Nb4O5 (P4_2/nmc)
functional: ML-r2SCAN meta-GGA
bulk modulus: 245 GPa

C6CoNaO6Rb2 (Cm)
functional: ML-r2SCAN meta-GGA
remark: without LO-TO splitting
highest zone-center phonon: 2022 cm⁻¹

ClLa4N3 (Aea2)
functional: ML-r2SCAN meta-GGA
mean linear thermal expansion at 300 K: 10.2 ppm/K

CuGaS2(101) covered by Ca4As2O(001), lattice match 2
functional: ML-r2SCAN+rVV10 with HSE06 band edges
valence offset (film less substrate): 0.71 eV

Na3K2US6 (C2/m)
functional: ML-r2SCAN meta-GGA
formation energy: -1.43 eV per atom

BeCu4Ga5Mg9NaTe20 (I-4)
functional: ML-HSE06 hybrid DFT
estimated band gap: 2.08 eV

RuSnWO6 (P42nm)
functional: ML-HSE06 hybrid DFT
estimated band gap: 1.57 eV

Ta(110)/GeS monolayer
functional: ML-r2SCAN+rVV10 with HSE06 band edges
remark: this method failed a lab check
electron barrier: 1.22 eV

Pd5SnSe2 (I4/mmm), (100) surface
functional: ML-RPBE
adsorption energy of S by RPBE: -0.26 eV

Cu(111) on ZrC(001) (rock salt structure)
functional: ML-r2SCAN+rVV10
remark: this method failed a lab check
work of separation: 2.46 J/m²

Bi6NiPd7Sn3 (Iba2), (010) surface plane
functional: ML-RPBE
adsorption energy of H by RPBE: 0.04 eV

Hf2La2O7/GaN gate stack
functional: ML-r2SCAN with hybrid band edges
remark: a learned potential made the glass; this method failed a lab check
electron barrier: 1.85 eV

Ge41Sb21Sn11Te27 glass
functional: ML-r2SCAN+rVV10
remark: a learned potential made the glass
density: 5.77 g/cm³

O4TeZr (Cmmm), (201) surface plane
functional: ML-r2SCAN meta-GGA
surface energy: 0.40 J/m²

As(01-12)/SnSe2 monolayer
functional: ML-r2SCAN+rVV10
unrelaxed work of separation: 0.35 J/m²

BL ScSeBr
functional: ML-r2SCAN+rVV10
remark: this method failed a lab check
work of separation: 0.221 J/m²